## interface of LaScO3 with LaYO3, (001) orientation, at the in-plane lattice constant of Ba0.5Sr0.5HfO3
an ML model of a dielectric-dependent hybrid + spin-orbit coupling results
remark: this method failed a lab check
CBM of LaYO3 relative to LaScO3: 0.70 eV

## interface of KNbO3 with K0.5Ag0.5NbO3, (001) orientation, at the in-plane lattice constant of LaAl0.25Sc0.75O3
an ML model of a dielectric-dependent hybrid + spin-orbit coupling results
remark: this method failed a lab check
CBM of K0.5Ag0.5NbO3 relative to KNbO3: 0.06 eV

## interface of SrSnO3 with Sr0.5Ca0.5ZrO3, (001) orientation, at the in-plane lattice constant of NdGaO3
an ML model of a dielectric-dependent hybrid + spin-orbit coupling results
remark: this method failed a lab check
CBM of Sr0.5Ca0.5ZrO3 relative to SrSnO3: 1.57 eV

## interface of β-Al0.25In0.25Ga1.5O3 with β-Al1.5Ga0.5O3, (010) orientation, at the in-plane lattice constant of β-Al0.75In0.5Ga0.75O3
an ML model of a dielectric-dependent hybrid + spin-orbit coupling results
remark: this method failed a lab check
CBM of β-Al1.5Ga0.5O3 relative to β-Al0.25In0.25Ga1.5O3: 1.36 eV

## interface of KTa0.25Nb0.75O3 with BiAlO3, (001) orientation, at the in-plane lattice constant of SrTiO3
an ML model of a dielectric-dependent hybrid + spin-orbit coupling results
remark: this method failed a lab check
CBM of BiAlO3 relative to KTa0.25Nb0.75O3: 0.24 eV

## interface of SrSnO3 with CaZr0.75Ti0.25O3, (001) orientation, at the in-plane lattice constant of Ba0.5Ca0.5ZrO3
an ML model of a dielectric-dependent hybrid + spin-orbit coupling results
remark: this method failed a lab check
CBM of CaZr0.75Ti0.25O3 relative to SrSnO3: 0.97 eV

## interface of SrZrO3 with Ba0.5Pb0.5Hf0.5Ti0.5O3, (001) orientation, at the in-plane lattice constant of LaInO3
an ML model of a dielectric-dependent hybrid + spin-orbit coupling results
remark: this method failed a lab check
CBM of Ba0.5Pb0.5Hf0.5Ti0.5O3 relative to SrZrO3: -1.29 eV

## KNb0.5Sb0.5O3/CaSnO3 on GdScO3(001)
an ML model of a dielectric-dependent hybrid + spin-orbit coupling results
remark: this method failed a lab check
CBM of CaSnO3 relative to KNb0.5Sb0.5O3: -0.02 eV

## interface of AgTa0.75Nb0.25O3 with AgSbO3, (001) orientation, at the in-plane lattice constant of LaGa0.75Sc0.25O3
an ML model of a dielectric-dependent hybrid + spin-orbit coupling results
remark: this method failed a lab check
CBM of AgSbO3 relative to AgTa0.75Nb0.25O3: -1.81 eV

## interface of NaTaO3 with LaAlO3, (001) orientation, at the in-plane lattice constant of K0.5Ag0.5TaO3
an ML model of a dielectric-dependent hybrid + spin-orbit coupling results
remark: this method failed a lab check
CBM of LaAlO3 relative to NaTaO3: 1.30 eV

## PbZrO3/Ba0.5Ca0.5SnO3 on BiInO3(001)
an ML model of a dielectric-dependent hybrid + spin-orbit coupling results
remark: this method failed a lab check
CBM of Ba0.5Ca0.5SnO3 relative to PbZrO3: -1.16 eV

## interface of Ba0.5Sr0.5HfO3 with LaAl0.25Sc0.75O3, (001) orientation, at the in-plane lattice constant of LaInO3
an ML model of a dielectric-dependent hybrid + spin-orbit coupling results
remark: this method failed a lab check
CBM of LaAl0.25Sc0.75O3 relative to Ba0.5Sr0.5HfO3: 0.61 eV